Surrogate-model predictions

crystal; method; remark; result
P6/mmm LaZn5(10-10) on Pbam Pb3O4(100); ML-predicted r2SCAN+rVV10; this method failed a lab check: work of separation; separation work 3.43 J/m2
tetragonal Pd4Se(100) with a hexagonal Ta5N6(0001) overlayer; ML-predicted r2SCAN+rVV10; -; separation work 3.64 J/m2
orthorhombic SrZnO2(001) with a hexagonal NbSe2(0001) overlayer; ML-predicted r2SCAN+rVV10; this method failed a lab check: work of separation; separation work 0.64 J/m2
hexagonal NdGa2(0001) with an orthorhombic Cu3Sn(100) overlayer; ML-predicted r2SCAN+rVV10; -; separation work 2.41 J/m2
orthorhombic Au2O3(100) with an orthorhombic Zr3AlN(001) overlayer; ML-predicted r2SCAN+rVV10; this method failed a lab check: work of separation; separation work 6.6 J/m2
Ti-terminated 312 MAX-structured Ti3AlC2(0001)–Al(001) interface; ML-predicted r2SCAN+rVV10; this method has passed no lab check, and failed one on pairs that react; ideal work of separation (W_sep) 3.99 J/m2
SiC(110) (F-43m) with a SnSe(010) (Cmcm) overlayer; ML-predicted r2SCAN+rVV10; -; separation work 1.45 J/m2
P63/mmc PtSb(10-10) on R-3m NaN3(01-12); ML-predicted r2SCAN+rVV10; this method failed a lab check: work of separation; separation work 0.26 J/m2
L12 CuAu3(110) with an orthorhombic NiGe(101) overlayer; ML-predicted r2SCAN+rVV10; -; separation work 2.54 J/m2
orthorhombic LaInO3(001) with a rhombohedral NiS(11-20) overlayer; ML-predicted r2SCAN+rVV10; this method failed a lab check: work of separation; separation work 0.96 J/m2
hexagonal Na3Sb(0001) with a monoclinic Nb6C5(11-1) overlayer; ML-predicted r2SCAN+rVV10; this method failed a lab check: work of separation; separation work 1.24 J/m2
Im-3m Fe(100) on R-3m AgInO2(01-12); ML-predicted r2SCAN+rVV10; this method failed a lab check: work of separation; separation work 1.9 J/m2
P63/mmc Ti2AlN(0001) on P4/mmm CoPt(100); ML-predicted r2SCAN+rVV10; -; separation work 5.66 J/m2
rhombohedral Bi(01-15) with a NaCl-type NdTe(100) overlayer; ML-predicted r2SCAN+rVV10; -; separation work 0.72 J/m2
cubic LaPt2(111) with a tetragonal VNi3(112) overlayer; ML-predicted r2SCAN+rVV10; -; separation work 3.46 J/m2
Ti(0001) on KBr(110) (rock salt structure); ML-predicted r2SCAN+rVV10; this method failed a lab check: a work of adhesion's change between two substrates; ideal work of separation (W_sep) 0.68 J/m2
orthorhombic YSi(001) with a L21 Co2MnAl(100) overlayer; ML-predicted r2SCAN+rVV10; -; separation work 2.97 J/m2
zircon-type HfSiO4(110) with a layered antiperovskite Na4OI2(001) overlayer; ML-predicted r2SCAN+rVV10; -; separation work 0.35 J/m2
hexagonal Mo2GaC(0001) with a cubic Laves phase ZrW2(111) overlayer; ML-predicted r2SCAN+rVV10; -; separation work 6.65 J/m2
Al-terminated 312 MAX-structured Ti3AlC2(0001)–Co(0001) interface; ML-predicted r2SCAN+rVV10; this method has passed no lab check, and failed one on pairs that react; ideal work of separation (W_sep) 3.82 J/m2
hexagonal SrPd5(10-10) with a cubic TaC(100) overlayer; ML-predicted r2SCAN+rVV10; -; separation work 2.64 J/m2
cubic CsH(100) with a rhombohedral Bi2Te3(0001) overlayer; ML-predicted r2SCAN+rVV10; -; separation work 0.25 J/m2
cubic LiBr(100) with an α-Al(100) overlayer; ML-predicted r2SCAN+rVV10; this method failed a lab check: work of separation; separation work 0.29 J/m2
cubic SrHg(111) with a hexagonal Pt2Ge(11-21) overlayer; ML-predicted r2SCAN+rVV10; -; separation work 2.13 J/m2